Estimates, from a fitted model

Each compound, then its ML-estimated formation enthalpy per atom [eV/atom]
PuTi2 = -0.07
Rb2US4 = -1.57
S6Ti2U = -1.54
PuSe2 = -1.62
CaO4U (Pbcm) = -3.43
U0.36Ti2.64O6 = -3.33
Fr2Ca2SnBr10 = -1.76
NaU9O27 = -3.20
UB6 = -0.46
Ge4U = -0.30
Pu5Co3 = -0.19
PaS = -1.70
ThW = 0.02
U0.76Np0.24O2 = -3.72
Cs2NaThCl6 = -2.45
Cs2PuAgF6 = -3.12
USiTe = -0.77
NpBr5 = -1.34
TbThSb2As2 = -1.04
Np0.3La0.7O2 = -3.65
Y2.97Th0.03Fe5O12 = -2.60
PaI4 = -1.15
Th2Co7P3 = -0.78
PaAu3 = -0.48